Estimates, from a fitted model

For each compound: ML-estimated band gap energy [electronvolts]; ML-estimated thermal conductivity [W m⁻¹ K⁻¹]; ML-estimated atomic volume Ω [Å³/atom]
Co0.96Ca0.04I2O6 (P21) = 3.65, 1.53, 14.8
Ce2TiS2Se4 = 0.59, 0.83, 23
Zn0.35In0.65As0.7S0.3 = 1.06, 5.2, 25
Sr3Bi4S8.55Se0.45 = 1.05, 0.75, 26
Ba3B2TeO9 = 3.87, 2.10, 14.1
Li3B0.95Te0.05N2 = 4.04, 4.89, 9.7
Na0.8Ag1.2MoO4 = 3.33, 1.15, 14.0
RbTb9(Ba2Se9)2 = 1.98, 1.05, 29
Li2ZnSiS4 = 3.96, 3.76, 19.3
tetragonal CuGa0.07In0.93Te2 (I-42d) = 1.00, 3.76, 29
orthorhombic CsZrAsO5 (Pna21) = 4.72, 1.99, 17.0
YNbTiO6 = 3.62, 2.52, 12.0
Sr0.96Ba0.04O = 5.53, 5.2, 17.3
Cu1.97Ag0.1Zn1.06Ge0.86Si0.1Se4 = 1.44, 1.95, 22
KAu(BrO3)4 = 2.81, 1.29, 16.0
Mo0.06W0.94S2 = 2.08, 96, 17.7
LaO0.679S0.021H1.6 = 2.68, 3.12, 13.9
Gd0.09Ho0.91VO4 = 3.75, 7.1, 13.3
Er2Re4O11 = 0.39, 5.0, 11.9
BaSr2RuO4.4Se0.6 = 0.81, 1.49, 16.4
NaGe1.85Si0.15N3 = 3.53, 8.5, 12.1
NaGdS0.4Te1.6 = 2.17, 1.15, 30
orthorhombic EuMnGeTe4 (Ama2) = 0.99, 0.81, 32
BaGa2SiSe6 = 2.82, 0.65, 26